Formula; Space group; Case; Functional; Result
monolayer BiOCl on Os(0001); -; -; ML-r²SCAN+rVV10; work per unit area to rigidly separate the interface 0.46 J/m²
tetragonal K2NaY2; P42/mnm, No. 136; -; ML-DFT (r2SCAN); room-temperature resistivity 60 micro-ohm cm
ZrRh5Si; P4/mmm; -; ML-r²SCAN+rVV10; predicted band gap E_g 0.00 eV
tetragonal LiIn4As3Te2; I-4m2, No. 119; (001) slab; ML-r²SCAN+rVV10; ionisation energy 4.23 eV